Machine-learning estimates, not calculations

* monoclinic HfO2, Fe on Hf's site next to Re on Hf's site: surrogate HSE06 (remark: shallow levels aren't counted) transition level below conduction band (+3/+2) 5.25 eV